Surrogate-model predictions

germanium(111) on top of potassium hexachloropalladate(IV) (111) / ML-r2SCAN+rVV10 / work per unit area to separate the interface into two free surfaces 0.98 J/m^2
zirconium(10-10) on top of molybdenum(100) / ML-r2SCAN+rVV10 / work per unit area to separate the interface into two free surfaces 4.95 J/m^2
disilicon dinitride oxide (100) on top of lithium peroxide (0001) / ML-r2SCAN+rVV10 / work per unit area to separate the interface into two free surfaces 1.16 J/m^2
sodium(100) on top of molybdenum monoboride (001) / ML-r2SCAN+rVV10 / work per unit area to separate the interface into two free surfaces 1.39 J/m^2
Y3Ge5(001) on top of rhodium(100) / ML-r2SCAN+rVV10 / work per unit area to separate the interface into two free surfaces 4.21 J/m^2
Zr(0001) on PbO(001) (litharge structure) / ML-r2SCAN+rVV10 (remark: this method failed a lab check: a work of adhesion's change between two substrates) / reversible work per unit area to separate the interface into two free surfaces 0.94 J/m^2
potassium magnesium fluoride (100) on top of Rb2Se3(010) / ML-r2SCAN+rVV10 / work per unit area to separate the interface into two free surfaces 0.51 J/m^2
copper indium diselenide (110) on top of thorium dioxide (110) / ML-r2SCAN+rVV10 / work per unit area to separate the interface into two free surfaces 1.06 J/m^2
Fm-3m Pd(111) on Fd-3m Y2Ti2O7(110) / ML-r2SCAN+rVV10 (remark: this method failed a lab check: work of separation) / work per unit area to separate the interface into two free surfaces 0.98 J/m^2
CuAu(101) on KMgF3(110) (cubic perovskite structure) / ML-r2SCAN+rVV10 (remark: this method failed a lab check: a work of adhesion's change between two substrates) / reversible work per unit area to separate the interface into two free surfaces 0.47 J/m^2
vanadium dihydride (111) on top of silver(110) / ML-r2SCAN+rVV10 / work per unit area to separate the interface into two free surfaces 1.56 J/m^2
calcium(100) on top of Ga4GeO8(20-1) / ML-r2SCAN+rVV10 (remark: this method failed a lab check: work of separation) / work per unit area to separate the interface into two free surfaces 1.78 J/m^2
rhodium(111) on top of silver indium sulfide (101) / ML-r2SCAN+rVV10 (remark: this method failed a lab check: work of separation) / work per unit area to separate the interface into two free surfaces 2.11 J/m^2
P21/m Ta2Se3(10-1) on R-3m NaErS2(0001) / ML-r2SCAN+rVV10 (remark: this method failed a lab check: work of separation) / work per unit area to separate the interface into two free surfaces 0.26 J/m^2
I4/mmm WSi2(101) on Fm-3m CeO2(110) / ML-r2SCAN+rVV10 (remark: this method failed a lab check: work of separation) / work per unit area to separate the interface into two free surfaces 1.59 J/m^2
TiIr3(110) on top of dimolybdenum boride (001) / ML-r2SCAN+rVV10 / work per unit area to separate the interface into two free surfaces 5.83 J/m^2
bcc tungsten(111) on top of PtTe(0001) / ML-r2SCAN+rVV10 / work per unit area to separate the interface into two free surfaces 2.15 J/m^2
SiC2N4(100) on top of SrCaSi(100) / ML-r2SCAN+rVV10 / work per unit area to separate the interface into two free surfaces 1.62 J/m^2
hafnium nitride (100) on top of cobalt aluminide (110) / ML-r2SCAN+rVV10 / work per unit area to separate the interface into two free surfaces 2.84 J/m^2
copper(110) on top of Y3Ge5(010) / ML-r2SCAN+rVV10 / work per unit area to separate the interface into two free surfaces 2.22 J/m^2
lanthanum indate (100) on top of tricalcium tungstate (010) / ML-r2SCAN+rVV10 / work per unit area to separate the interface into two free surfaces 2.63 J/m^2
Im-3m W(100) on Fm-3m HfB12(100) / ML-r2SCAN+rVV10 / work per unit area to separate the interface into two free surfaces 5.47 J/m^2
ZrIr3(110) on top of strontium orthotitanate (001) / ML-r2SCAN+rVV10 (remark: this method failed a lab check: work of separation) / work per unit area to separate the interface into two free surfaces 1.92 J/m^2
I41/amd Mo2N(001) on I4/mmm TiGa3(001) / ML-r2SCAN+rVV10 / work per unit area to separate the interface into two free surfaces 3.38 J/m^2